Surrogate-model predictions

We ran surrogate r²SCAN+rVV10 on HfIr₃(110) [Pm-3m] on an Ag(110) [Fm-3m] substrate and found that its work of separation is 3.74 J/m². When the Ce(111)/SiO₂(110) (rutile type) interface is calculated with surrogate r²SCAN+rVV10 (remark: this method failed a lab check: a work of adhesion's change between two substrates), the work of separation is 1.9 J/m². We ran surrogate r²SCAN+rVV10 on Fm-3m ScB12(110) on R-3m PtCoO2(0001) and found that its work of separation is 5.8 J/m². When TaSb₂(20-1) [C2/m] on a TiSb₂(112) [I4/mcm] substrate is calculated with surrogate r²SCAN+rVV10, the work of separation is 1.23 J/m². When ErMg(111) [Pm-3m] on a PbO(100) [Pbcm] substrate is calculated with surrogate r²SCAN+rVV10 (remark: this method failed a lab check: work of separation), the work of separation is 1.4 J/m². When Fd-3m LuRh2(110) on P-3m1 Hf2N2S(01-11) is calculated with surrogate r²SCAN+rVV10 (remark: this method failed a lab check: work of separation), the work of separation is 2.12 J/m². We ran surrogate r²SCAN+rVV10 on La(100) [Fm-3m] on an AlGaN₂(010) [Pmc2₁] [wurtzite (10-10)] substrate (remark: this method failed a lab check: work of separation) and found that its work of separation is 2.53 J/m². When LiBr(100) [Fm-3m] on a Li₃N(11-20) [P6/mmm] substrate is calculated with surrogate r²SCAN+rVV10, the work of separation is 0.76 J/m². We ran surrogate r²SCAN+rVV10 on Ta₂C(0001) [P-3m1] on a ScPd₃(111) [Pm-3m] substrate and found that its work of separation is 4.37 J/m². We ran surrogate r²SCAN+rVV10 on Im-3m Fe(110) on Fd-3m NdPt2(100) and found that its work of separation is 3.54 J/m². When Fd-3m Bi2Ru2O7(111) on R-3m Sb(0001) is calculated with surrogate r²SCAN+rVV10, the work of separation is 0.79 J/m². We ran surrogate r²SCAN+rVV10 on WC(10-10) [P-6m2] on a RbDyS₂(10-14) [R-3m] substrate (remark: this method failed a lab check: work of separation) and found that its work of separation is 1.03 J/m². We ran surrogate r²SCAN+rVV10 on TaNi₃(010) [Pmmn] on a TbTe(100) [Fm-3m] substrate and found that its work of separation is 2.87 J/m². We ran surrogate r²SCAN+rVV10 on AgGaS₂(110) [I-42d] on a PtS(110) [P4₂/mmc] substrate and found that its work of separation is 0.84 J/m². We ran surrogate r²SCAN+rVV10 on ZnTe(110) [F-43m] on a TlSbTe₂(10-14) [R-3m] substrate and found that its work of separation is 0.5 J/m². When Pnma ZrGe(010) on P6/mmm SrPd5(10-10) is calculated with surrogate r²SCAN+rVV10, the work of separation is 3.85 J/m². When Rb₂PtC₂(10-10) [P-3m1] on a CaSb₂O₆(10-12) [P-31m] substrate is calculated with surrogate r²SCAN+rVV10, the work of separation is 0.76 J/m². We ran surrogate r²SCAN+rVV10 on Pnma Ru2Si(001) on P63/mmc Ti(10-10) and found that its work of separation is 5.47 J/m². We ran surrogate r²SCAN+rVV10 on SrY₂O₄(100) [Pnma] on a ScAl₃C₃(0001) [P6₃/mmc] substrate and found that its work of separation is 2.33 J/m². We ran surrogate r²SCAN+rVV10 on LaMg(110) [Pm-3m] on a Co₂FeSi(110) [Fm-3m] substrate and found that its work of separation is 3 J/m². We ran surrogate r²SCAN+rVV10 on I4/mmm In(001) on Fmmm Cs2P3(111) (remark: this method failed a lab check: work of separation) and found that its work of separation is 0.4 J/m². We ran surrogate r²SCAN+rVV10 on Si₃Ge(112) [P-4m2] [diamond structure (110)] on an ErNiSb(110) [F-43m] substrate and found that its work of separation is 2.19 J/m². We ran surrogate r²SCAN+rVV10 on Amm2 BaTiO3(010) on Pbam Bi2Al4O9(001) and found that its work of separation is 0.5 J/m². When Ag₂ZnSiS₄(010) [Pc] on a SrZnF₄(101) [I4₁/a] substrate is calculated with surrogate r²SCAN+rVV10, the work of separation is 0.57 J/m².